{"formula": "B-terminated W₂B(001)–Ta(110) interface", "xc": "ML-r2SCAN+rVV10", "remark": "this method failed a lab check", "contact angle [deg]": 21}
{"formula": "CuZn(110) on BaO(001) (rock salt structure)", "xc": "ML-r2SCAN+rVV10", "remark": "this method failed a lab check", "contact angle [deg]": 121}